Approximate values from a learned model for real and hypothetical materials:

Crystal & Symmetry & Case & Theory & Remark & Result \\
\hline
Ir₂SmGe₂ & I4/mmm & - & ML-PBEsol & - & ρ(300 K) 22.7 uOhm cm \\
Mo₃Mg₂O₈ & R3̄m & (101̄7) face & ML-r²SCAN & - & ionisation energy 5.12 eV \\
NiFe₂Te₂ bilayer & - & - & ML-r2SCAN+rVV10 & this method failed a lab check & work of separation 0.370 J/m² \\
RhMg₄S₂ & Pna2₁ & - & ML-r²SCAN & - & plasma energy 2.28 eV \\
Al₃GaAu₄Ca₂ & P4̄m2 & - & ML-r²SCAN & - & plasma energy 5.42 eV \\
C₂₀H₁₈CoN₆O₁₀ & P4/mmm & - & ML-HSE06 & - & predicted band gap Eg 3.33 eV \\
Pmmn Cu3Al(100) on R-3m Ba3P2O8(0001) & - & - & ML-r2SCAN+rVV10 & this method failed a lab check & work of separation 0.40 J/m² \\
HfSiS–single-layer α-In₂Se₃ (octahedral In down) interface & - & - & ML-r2SCAN+rVV10 with HSE06 band edges & this method failed a lab check & Schottky barrier height for electrons -0.21 eV \\
β-Ga₂O₃/β-Al₀.₂₅In₀.₅Ga₁.₂₅O₃ heterojunction, coherently strained to (010)-oriented β-AlIn₀.₅Ga₀.₅O₃ & - & - & an ML model of a dielectric-dependent hybrid + spin-orbit coupling & this method failed a lab check & conduction band offset (β-Al₀.₂₅In₀.₅Ga₁.₂₅O₃ relative to β-Ga₂O₃) -0.23 eV \\
MgCeRbBr₆ & P3̄1c & - & ML-r2SCAN+U+rVV10 & - & predicted band gap Eg 2.17 eV \\
KSr₃GdP₃O₁₂F & P1̄ & - & ML-r2SCAN and HSE06 & - & ε(0) 9.4 \\
monolayer InSe on CoSi2(110) & - & - & ML-r2SCAN+rVV10 with HSE06 band edges & this method failed a lab check & Schottky barrier height for electrons 0.51 eV \\
NbGaAgS₃ & Cmcm & (001) face & ML-r²SCAN & - & surface energy 0.30 J/m² \\
BaMgCuP2 & P-3m1 & (10-11) surface & ML-r²SCAN & - & surface energy 0.50 J/m² \\
HgSe & C2/c & (110) face & ML-r²SCAN & - & surface energy 0.18 J/m² \\
ZrMnO₃ & R3̄ & - & ML-HSE06, on the structure from r2SCAN+U & - & electronic dielectric constant 4.22 \\